# Neural-network predictions for real and hypothetical materials

We ran ML-r²SCAN with HSE06 band edges on a Hf3Ge2 contact on Si(110), with segregated Ca (remark: this method failed a lab check) and found that its electron barrier height is 0.32 eV.